| Crystal | Symmetry | Method | Shear modulus [GPa] |
|---|---|---|---|
| ZnSiAsP | #9 | ML-r²SCAN+rVV10 | 54 |